{"formula": "W2TiO8", "sg": "P1, no. 1", "case": "Ti_W", "xc": "ML-DD-RSH-CAM", "remark": "further charges may be stable", "(+1/0) defect level above the top of the valence band [eV]": 1.94}
{"formula": "Ca4Sb2O", "sg": "I4/mmm", "case": "F on O's site", "xc": "ML-DD-RSH-CAM", "remark": "further charges may be stable", "(+1/0) defect level above the top of the valence band [eV]": 1.74}
{"formula": "CaYCuTe3", "sg": "Cmcm, no. 63", "case": "Y_Ca", "xc": "ML-HSE06", "remark": "further charges may be stable", "(+1/0) defect level above the top of the valence band [eV]": 1.12}
{"formula": "CaZrGeO5", "sg": "P-1, no. 2", "case": "Nb_Zr", "xc": "ML-DD-RSH-CAM", "remark": "further charges may be stable", "(+1/0) defect level above the top of the valence band [eV]": 4.84}
{"formula": "Bi2O2Se", "sg": "P4212", "case": "B on Se's site", "xc": "ML-r2SCAN with HSE06 band edges", "remark": "further charges may be stable", "(+1/0) defect level above the top of the valence band [eV]": 1.36}
{"formula": "MgBa2S3", "sg": "Imm2, no. 44", "case": "La_Ba", "xc": "ML-HSE06", "remark": "further charges may be stable", "(+1/0) defect level above the top of the valence band [eV]": 3.01}
{"formula": "Sm2O2(CO3)", "sg": "Cmcm", "case": "C on Sm's site", "xc": "ML-r2SCAN with HSE06 band edges", "remark": "further charges may be stable; 4f levels left out", "(+1/0) defect level above the top of the valence band [eV]": 3.20}
{"formula": "InP", "sg": "F-43m", "case": "Ru on In's site", "xc": "ML-HSE06", "remark": "further charges may be stable", "(+1/0) defect level above the top of the valence band [eV]": 0.80}
{"formula": "pseudo-scheelite CsReO4", "case": "Cs_i", "xc": "ML-HSE06", "remark": "further charges may be stable", "(+1/0) defect level above the top of the valence band [eV]": 4.76}
{"formula": "BaPt2S3", "sg": "P41212", "case": "La on Ba's site", "xc": "ML-HSE06", "remark": "further charges may be stable", "(+1/0) defect level above the top of the valence band [eV]": 2.06}
{"formula": "MgHgCd2Se4", "sg": "I-42m", "case": "Ge on Mg's site", "xc": "ML-HSE06", "remark": "further charges may be stable", "(+1/0) defect level above the top of the valence band [eV]": 1.23}
{"formula": "Sc2Mg4O9", "sg": "P-3c1", "case": "O vacancy", "xc": "ML-DD-RSH-CAM", "remark": "further charges may be stable", "(+1/0) defect level above the top of the valence band [eV]": 2.32}